Surrogate-model predictions

Compound & Space group & System & Method & Remark & Result \\
\hline
α-Al2O3 & R-3c & Ga on Al's site next to Sr on Al's site & surrogate HSE06 hybrid DFT & shallow levels aren't counted & transition level above valence band (0/-1) 1.22 eV \\
zinc-blende GaAs & F-43m & Cl on As's site next to Mg on Ga's site & ML-estimated HSE06 hybrid DFT & - & binding energy (positive if they attract) (Cl_As(+2) + Mg_Ga(-1) → Cl_As–Mg_Ga(+1)) 1.21 eV \\
bixbyite indium oxide & #206 & O-site S next to In-site Al & ML-predicted HSE06 hybrid DFT & - & binding energy (positive if they attract) (Al_In(0) + S_O(+4) → Al_In–S_O(+4)) 1.15 eV \\
C (carbon) & #227 & vacancy next to K on a lattice site & ML-HSE06 hybrid DFT & - & binding energy (positive if they attract) (K_C(0) + v_C(0) → K_C–v_C(0)) 10.2 eV \\
α-quartz germanium dioxide & - & Ge-site Si next to Ge-site Nb & estimated HSE06 hybrid DFT & shallow levels aren't counted & transition level below conduction band (+1/0) 0.92 eV \\
tetragonal zirconia & #137 & Mo hopping between interstitial positions, q=+1 & ML-estimated r2SCAN meta-GGA & - & migration barrier 1.96 eV \\
zinc-blende silicon carbide & - & C-site N next to C-site I & ML-HSE06 hybrid DFT & - & binding energy (positive if they attract) (I_C(+2) + N_C(+1) → I_C–N_C(+3)) -0.69 eV \\
HfZrO4 & Pc & Na on Zr's site next to interstitial H, an ordered alloy & surrogate HSE06 hybrid DFT & - & binding energy (positive if they attract) (Na_Zr(+1) + H_i(+1) → Na_Zr–H_i(+2)) 0.37 eV \\